Machine-learning estimates, not calculations

compound & system & functional & remark & result \\
\hline
monoclinic HfO2 & B_Hf-P_O pair & ML-HSE06 & - & binding energy in the neutral charge state 4.22 eV \\
sapphire (Al2O3) & Br at a site normally held by O next to the Br_O substitutional defect & ML-predicted HSE06 & shallow levels aren't counted & transition level for +3/+2 relative to the VBM 0.04 eV \\
4H-SiC & vacancy on the silicon site beside a tin atom occupying a carbon site & surrogate HSE06 & - & complex binding energy, Sn_C(+1) + v_Si(0) → Sn_C–v_Si(+1) 4.69 eV \\
α-quartz SiO2 & F_O-O_i complex & estimated HSE06 & - & Fermi-level-dependent binding energy at the valence band's top -0.41 eV \\
silicon & Cl_Si-Pt_Si pair & ML-HSE06 & shallow levels aren't counted & E(+1/0) − E_VBM 0.84 eV \\